Estimates, from a fitted model

ML-estimated Debye characteristic temperature [kelvin]
CeGeSi = 313
Al1 B1 V1 = 794
iron(III) iodide = 120
Ce1 Ga12 Ru4 = 321
Li2GePd3 [P4332] = 240
C1 Ce1 Si2 Ta2 [P4/mmm] = 345
Al1 Cr1 In2 = 277
Cu10Pb7 = 191
AlMnTa = 422
Ir0.819V0.091Se2 = 242
In0.6Sb0.4 = 162
Ag7 As6 Mg4 = 217
Ge1 S2 Ta1 = 274
B1 Pt1 Si1 = 343
Ce4Si3Pt = 241
Co4 K1 Pb2 Sb10 [Im-3] = 251